Estimates, from a fitted model

# ML-estimated enthalpy of formation ΔH_f [eV atom⁻¹]; ML-estimated highest phonon frequency [cm-1]; ML-estimated indentation hardness [GPa]; ML-estimated thermal conductivity k [W/(m K)]; ML-estimated volume per atom [Å^3]
Pr₃Co₅O₁₂ | -2.3 689 11.9 4.87 11.53
Zn₂C₆ | 0.44 2117 7.3 11.5 13.40
Rh₃C (R3̄c, no. 167) | -0.01 570 5.8 24.2 12.00
Tl₄Te₉Cu₆ | -0.18 180 0.98 7.3 26.2
KGe₂N₃ | -0.39 879 11.0 14.0 13.34
CsMgFe₃Br₁₂ | -1.0 336 1.14 0.92 30.8
As₀.₆₄P₀.₃₆ (Cmce, no. 64) | -0.01 387 3.60 12.8 21.4
Er₃Si₅N₉O | -1.8 1070 18.1 6.3 11.67
Cs₃WN₃ | -0.53 943 2.23 1.21 25.7
Al₄Li | -0.08 358 2.61 67 18.24
Rb₂AlP₂F₁₅ | -3.2 900 1.72 1.19 14.64
Nb9.4Co3.6 | -0.10 303 8.2 17.0 15.96
BaNi13 | -0.04 292 3.36 38.7 12.64
Sr₃Bi | -0.67 124 0.99 0.92 40.3
Na₂Ge₂₉ | 0.00 289 4.96 13.4 22.0
CaPd3 | -0.54 218 2.07 47.3 17.01
MnGa₃ | -0.17 272 3.99 14.9 15.69
CuW₃Se₁₀ | -0.33 332 2.28 1.89 24.1
LuOF (R3̄m, no. 166) | -4.2 540 6.9 6.3 12.64
Ca(HS)₂ | -1.1 2894 1.42 7.1 18.38
Er₅As₃ | -1.3 210 3.93 4.58 23.8
YIn₀.₀₃Sn₁.₉₇ | -0.67 184 2.27 16.9 25.8
K₃YMgH₈ | -0.43 1294 2.77 2.92 14.63
TeCl₂ | -0.51 314 0.91 1.22 29.7
Gd₄Ni₃S₉ | -1.6 354 3.31 1.50 19.06
TmBe₂I₇ | -1.0 500 1.09 0.77 37.2
TbCu₃Te₄ | -0.61 185 1.94 12.0 24.0
Ni₀.₉₆Nb₀.₀₄O | -1.3 486 6.2 16.9 9.25
ZnGeF₆ | -2.7 662 3.21 4.56 12.07
Br₆Cs₄Hg (R3̄c, no. 167) | -1.7 153 0.423 0.323 40.7
Cs₂Cu₃ | 0.10 219 1.11 17.5 32.9
Co₂O₃ | -1.3 675 16.4 17.2 8.95